- BaZr₃O₁₄P₂ in P2₁/m, #11: ML-r²SCAN+U and HSE06 n 1.7
- Ti₃ZrCd₄Si₄O₂₀ in P1̄, #2: ML-PBE0, of the electrons alone, at long wavelengths n 2.0